Surrogate-model predictions for real and hypothetical materials (not simulated directly).

compound & theory & remark & electron barrier [eV] \\
\hline
FeCo(110) on top of Ca3PN(100), coincidence cell 2 & ML-r2SCAN+rVV10 with HSE06 band edges & this method failed a lab check & 1.3 \\
Al(111) on top of CuPN2(100) & ML-r2SCAN+rVV10 with HSE06 band edges & this method failed a lab check & 2.1 \\
Im-3m Mo(111) on Pm-3m BaSnO3(100) & ML-r2SCAN+rVV10 with HSE06 band edges & this method failed a lab check & -0.5 \\
TiAl3(001) on top of ZnSnSb2(100) & ML-r2SCAN+rVV10 with HSE06 band edges & this method failed a lab check & 0.4 \\
Sr(10-10) on top of ZnGa2Se4(100) & ML-r2SCAN+rVV10 with HSE06 band edges & this method failed a lab check & 0.6 \\
Ag(111) on top of K2UO4(001) & ML-r2SCAN+rVV10 with HSE06 band edges & this method failed a lab check & 1.5 \\
NbTe2(20-1) on top of FeF2(110) & ML-r2SCAN+rVV10 with HSE06 band edges & this method failed a lab check & 2.1 \\
BaPd(010) on top of HoNiSb(100) & ML-r2SCAN+rVV10 with HSE06 band edges & this method failed a lab check; 4f levels left out & 0.2 \\